Read every value below as a machine-learned estimate of what the stated method would give, not as a calculation or measurement. Some random noise has been added.

This section concerns a fluorine-for-oxygen substitution next to a gallium-for-lanthanum substitution in hexagonal La2O3 (P-3m1), whose binding energy (energy cost of separating the pair) for neutral defects in surrogate DFT-HSE06 is about 0.6 eV.
Note that the surrogate r2SCAN+rVV10 work of separation after relaxation for the Au(001)/B-ended NbB₂(0001) boundary decorated with 1.2e15 O atoms per square centimetre (remark: this method has passed no lab check, and failed one on pairs that react) is about 0.36 J/m^2.
For germanium containing a single O interstitial attached to the dopant-decorated vacancy As2V, we find the surrogate DFT-HSE06 capture energy (drop in energy on adding one neutral interstitial to the neutral cluster) to be 1.6 eV.
In the surrogate r2SCAN+rVV10 description of a film of Nb(110) on Nb₂O₅(111) with 4.0 atoms of O per square nanometre at the interface (remark: this method failed a lab check: a work of adhesion's change between two substrates), the relaxed work of adhesion is 1.6 J/m^2.
Q: What is the surrogate DFT-HSE06 complex binding energy for neutral defects (isolated defects minus complex) for a pair made of tin incorporated on the aluminum sublattice and an aluminum interstitial (Sn_Al–Alᵢ) in zinc-blende AlAs? A: about 0.0 eV.
